Estimated by a model fitted to DFT

At the ML-r2SCAN+rVV10 level, InTe(111) on a Bi2O2Te(103) substrate (remark: this method failed a lab check: work of separation) shows a work of separation of 0.63 J/m².
At the ML-r2SCAN+rVV10 level, Cmcm LaRh(010) on Fm-3m Rb2S(110) (remark: this method failed a lab check: work of separation) shows a work of separation of 0.5 J/m².
According to ML-r2SCAN+rVV10, Pa(110) on a PaAs(100) substrate has a work of separation of 2.73 J/m².
According to ML-r2SCAN+rVV10, MoSi2(110) on a NaF(100) substrate (remark: this method failed a lab check: work of separation) has a work of separation of 0.56 J/m².
At the ML-r2SCAN+rVV10 level, P6/mmm LaZn5(10-10) on Fm-3m LiF(100) (remark: this method failed a lab check: work of separation) shows a work of separation of 0.58 J/m².
According to ML-r2SCAN+rVV10, AuSn4(001) on a HoHg(111) substrate has a work of separation of 2.25 J/m².
According to ML-r2SCAN+rVV10, Sn(101) on a Ca3AsN(110) substrate (remark: this method failed a lab check: work of separation) has a work of separation of 1.18 J/m².
According to ML-r2SCAN+rVV10, La(111) on ZrO2(001) (tetragonal zirconia structure) (remark: this method failed a lab check: a work of adhesion's change between two substrates) has a work of separation of 1.8 J/m².